These calculated values have been blurred a little, so none is exact

{"formula": "rutile SnO2", "case": "In_Sn-Nb_Sn pair", "xc": "approximate HSE06", "binding energy with pair and constituents neutral [eV]": 2.82}
{"formula": "baddeleyite (ZrO2)", "case": "V_O defect paired with a vacant O site at nearest-neighbour distance", "xc": "approximate HSE06", "binding energy associated with v_O(+2) + v_O(+2) → v_O–v_O(+4) [eV]": -0.62}
{"formula": "ferroelectric orthorhombic HfO2", "case": "Ti on Hf's site next to Zr on Hf's site", "xc": "approximate HSE06", "binding energy for all-neutral constituents [eV]": 0.33}
{"formula": "diamond", "case": "complex of a single B atom replacing C and interstitial H at nearest-neighbour separation", "xc": "approximate HSE06", "neutral-state association energy [eV]": 3.8}
{"formula": "α-Al2O3", "case": "1NN complex of Ga at a site normally held by Al with the V_Al defect", "xc": "approximate HSE06", "remark": "Ga_Al–v_Al can rearrange into a lower defect; v_Al can rearrange into a lower defect", "neutral binding energy [eV]": -0.33}
{"formula": "4H-SiC", "case": "O in place of one C atom paired with a Sc_Si substitution", "xc": "approximate HSE06", "binding energy with pair and constituents neutral [eV]": 3.86}
{"formula": "hexagonal GaN", "case": "P on N's site next to interstitial Be", "xc": "approximate HSE06", "reaction energy gain for P_N(0) + Be_i(+2) → P_N–Be_i(+2) [eV]": -0.12}
{"formula": "zinc-blende GaAs", "case": "nearest-neighbor pair of a V_As vacancy and Zn substituting for Ga", "xc": "approximate HSE06", "remark": "v_As can rearrange into a lower defect", "complex binding energy with E_F at the valence band's top [eV]": 1.26}
{"formula": "bixbyite In2O3", "case": "Sn_In-Zn_In complex", "xc": "approximate HSE06", "energy gain upon Sn_In(+1) + Zn_In(-1) → Sn_In–Zn_In(0) [eV]": 0.35}
{"formula": "silicon", "case": "nearest-neighbor pair of a V_Si vacancy and P at a Si site", "xc": "approximate HSE06", "binding energy evaluated at mid-gap [eV]": 0.89}
{"formula": "hafnon (HfSiO4)", "case": "F_O-Si_Hf complex", "xc": "approximate HSE06", "charge-conserving binding energy for F_O(+1) + Si_Hf(-1) → F_O–Si_Hf(0) [eV]": 1.45}
{"formula": "wurtzite AlN", "case": "S on N's site next to Si on Al's site", "xc": "approximate HSE06", "pair binding energy (S_N(0) + Si_Al(+1) + e⁻ → S_N–Si_Al(0)) [eV]": 1.35}
{"formula": "diamond-cubic Ge", "sg": "Fd-3m", "case": "Sb atom occupying a Ge site beside Ga on the Ge site", "xc": "approximate HSE06", "complex binding energy, Ga_Ge(-1) + Sb_Ge(+1) → Ga_Ge–Sb_Ge(0) [eV]": 0.39}
{"formula": "bulk 2H-MoS2", "case": "W on Mo's site next to a vacancy of S", "xc": "approximate HSE06", "binding energy (positive if they attract) (between neutral defects) [eV]": -0.17}
{"formula": "Hf0.5Zr0.5O2 in hafnia's polar orthorhombic form, with Hf and Zr in alternate (001) planes", "case": "first-neighbour pair formed by substitutional W on the Hf site and substitutional N on the O site", "xc": "approximate HSE06", "remark": "the host may rearrange around N_O–W_Hf(+7); N_O–W_Hf(+7) may not be converged; the host may rearrange around N_O(+5); N_O(+5) may not be converged; a level of N_O–W_Hf may be missing", "binding energy (positive if they attract) (N_O(+5) + W_Hf(+2) → N_O–W_Hf(+7)) [eV]": -1.27}
{"formula": "zinc-blende SiGe", "sg": "F-43m", "case": "1NN complex of one P atom in place of a host Si atom with substitutional As on the Si site, an ordered alloy", "xc": "approximate HSE06", "remark": "As_Si–P_Si(+1) can rearrange into a lower defect; As_Si–P_Si can rearrange into a lower defect; P_Si(+1) can rearrange into a lower defect", "E_B (neutral) [eV]": -0.36}